Output of a DFT surrogate for possibly hypothetical materials:

amorphous Ge16Sb11Si73 by an ML model of a learned potential => mass density (ρ) 4.16 g cm⁻³
BaZn2Ga2 (I4/mmm) by ML-r2SCAN => average linear thermal expansion coefficient at room temperature 18.8 10⁻⁶/K
(010)-oriented monoclinic Mg₂VN₃ surface (No. 15) by ML-r2SCAN => ionization potential (IP) 4.17 eV
Pm-3m Ti3AlC(100) on Fd-3m C(100) by ML-r²SCAN+rVV10 with HSE06 band edges (remark: this method failed a lab check) => n-type Schottky barrier height 4.06 eV